## ZrRuPt2 (space group P4/mmm), (111) surface
ML-DFT (r2SCAN) results
work function: 4.77 eV

## CaCuGe (space group P6$_{3}$/mmc)
ML-DFT (r2SCAN) results
phonon-limited resistivity at 300 K: 23.0 μΩ cm

## Na2HgI4 (space group Pnma)
ML-DFT (r2SCAN) results
mean electron effective mass: 0.60 m_e

## La$_{2}$Pt$_{3}$Co (space group P4/mmm)
ML-DFT (r2SCAN) results
plasma frequency: 3.25 eV

## BeInAsSe (space group R3m), Al-on-Be substitution (AlBe)
ML-hybrid DFT (HSE06) results
remark: further charges may be stable
transition level above valence band (+1/0): 1.44 eV

## YSnSe2N (space group P63cm)
ML-DFT (r2SCAN) results
mean electron effective mass: 0.251 m_e

## CaCuP (space group P$\bar{6}$m2)
ML-DFT (r2SCAN) results
plasma frequency: 1.53 eV

## amorphous Ge$_{0.32}$W$_{0.3}$Sn$_{0.2}$Zn$_{0.18}$O$_{x}$
ML-r2SCAN+rVV10 results
remark: a learned potential made the glass
formation energy: -1.89 eV/atom

## a-SiO$_{2}$/a-HfO$_{2}$ interface with B–Tc oxide interlayer (cation ratio 75:25)
ML-DFT (r2SCAN) results
remark: a learned potential made the glass; this method failed a lab check; the HfO2 is largely crystalline
threshold shift: -0.252 V

## C$_{6}$N$_{16}$ (space group P6$_{3}$/m), (10$\bar{1}$0)-oriented surface
ML-DFT (r2SCAN) results
ionization energy: 6.68 eV

## VNi$_{3}$Bi$_{3}$Se$_{7}$ (space group Imm2)
ML-r2SCAN+rVV10 results
remark: without LO-TO splitting
highest zone-center phonon frequency: 291 cm-1

## CaZr$_{x}$Sn$_{1-x}$O$_{3}$ (x = 0.5)/SrZrO$_{3}$ heterojunction, pseudomorphic on SrZr$_{0.75}$Hf$_{0.25}$O$_{3}$(001)
an ML model of a dielectric-dependent hybrid + spin-orbit coupling results
remark: this method failed a lab check
electron barrier from the first layer into the second: -0.31 eV

## Ca$_{2}$Si$_{2}$As$_{3}$ (space group C2/m), T/K = 300
ML-DFT (r2SCAN) results
isotopically pure lattice thermal conductivity: 4.3 W/(m K)

## P-62m TaN(10-10) on F-43m NiMnSb(111)
ML-r2SCAN+rVV10 results
remark: this method failed a lab check
work of separation: 3.55 J/m²

## 4H-SiC/B$_{0.6}$Sn$_{0.4}$O$_{1.24}$N$_{0.31}$ interface
ML-r2SCAN with hybrid band edges results
remark: a learned potential made the glass; this method failed a lab check
electron barrier: 0.22 eV

## Sc2GaVO6 (space group Ibca), (110) surface, from the bulk band edges
ML-r2SCAN+rVV10 results
ionization energy: 4.51 eV

## BiScMoO6 (space group P-31c)
ML-DFT (r2SCAN) results
shear modulus: 63 GPa

## trigonal CaCd$_{2}$Sb$_{2}$(0001) on top of rosiaite-type PbSb$_{2}$O$_{6}$(10$\bar{1}$1)
ML-r2SCAN+rVV10 results
remark: this method failed a lab check
work of separation: 0.88 J/m²

## Sr4YSe2AlO12 (space group C2/m)
ML-r2SCAN+rVV10 results
shear modulus: 82 GPa

## In$_{0.375}$Ga$_{0.625}$As$_{0.75}$P$_{0.25}$/Al$_{x}$Ga$_{1-x}$As (x = 0.0625) heterojunction, pseudomorphic on Ge(110)
ML-HSE06 + spin-orbit coupling results
remark: this method failed a lab check
electron barrier from the first layer into the second: 0.16 eV

## Ni (space group P6$_{3}$/mmc), dilute V impurity
ML-DFT (r2SCAN) results
heat of solution from its element: -0.90 eV

## CdFe$_{2}$O$_{4}$ (space group Fd$\bar{3}$m), (311)-oriented surface
ML-r2SCAN+U+rVV10 results
ionization energy: 5.32 eV

## ScAlFeRuPtRh$_{7}$ (space group Pmmm)
ML-DFT (r2SCAN) results
bulk modulus: 231 GPa

## Ti$_{7}$Mn$_{4}$Sn$_{3}$O$_{25}$ (space group P$\bar{1}$)
ML-DFT (r2SCAN) results
remark: without LO-TO splitting
highest zone-center phonon frequency: 784 cm-1